Machine-learning estimates (not simulated directly)

When the BiOCl monolayer/Zn (0001) interface is calculated with ML-r²SCAN+rVV10, the unrelaxed work of separation is 0.3 J/m².

When Gd2Hf5H4 in I4/mmm, No. 139 is calculated with ML-r²SCAN, the formation energy is -0.3 eV/atom.

When the TiRu–InAs (110) interface is calculated with ML-r²SCAN, the interface energy is 0.9 J/m².

When the YScO3/SrSn0.5Ti0.5O3 heterojunction (substrate: K0.5Ag0.5Ta0.75Sb0.25O3(001)) is calculated with an ML model of a dielectric-dependent hybrid + SOC (remark: this method failed a lab check), the hole barrier from the first layer into the second is 0.3 eV.

When Hf8Mn3Sb3Pd17 in C2/m, No. 12 is calculated with ML-r²SCAN, the plasma frequency is 2.3 eV.

We ran ML-r²SCAN on Ir4HfMg3 in Im-3m, No. 229 and found that its shear modulus is 95 GPa.

We ran ML-r²SCAN on the (221) facet of Pt3Ni in Pm-3m, No. 221 and found that its work function is 5.1 eV.

We ran ML-r²SCAN+rVV10 on Al3Sc (111)/CoSi (001) (remark: this method failed a lab check) and found that its work of separation is 2.9 J/m².